Estimates, from a fitted model

# ML-estimated thermal conductivity [W m⁻¹ K⁻¹]; ML-estimated H_V [gigapascals]; ML-estimated formation enthalpy [eV/atom]
La4In3Cu4H3O16: 3.2 6.3 -2.13
CuCo0.3Sn1.7S4: 1.2 2.86 -0.50
Bi1.2Sb0.8Se3: 0.61 0.92 -0.27
Zr0.8Ti0.2CoSb: 12 7.9 -0.76
DyRh4As12: 3.4 7.8 -0.53
EuFeS2O: 2.5 3.67 -1.76
cubic Ca3.2Tb0.8Bi3 (I-43d): 1.1 1.96 -1.01
Be3Te2Se: 30 4.20 -0.63
In2Rh: 31 3.87 -0.41
FeSiTe3: 1.9 1.97 -0.23
YSbS2O: 2.1 2.46 -1.84
CdI: 0.74 0.388 -0.51